Estimated by a model fitted to DFT

[ML-estimated r2SCAN+rVV10] Rh(111) on baddeleyite-type ZrO2(001) (remark: this method failed a lab check: a work of adhesion's change between two substrates): work of separation (WoS) = 1.6 J/m²
[ML-estimated r2SCAN+rVV10] YPt2(110) [Fd-3m]/YAlO3(001) [Pnma] interface (remark: this method failed a lab check: work of separation): work of interfacial separation = 2.1 J/m²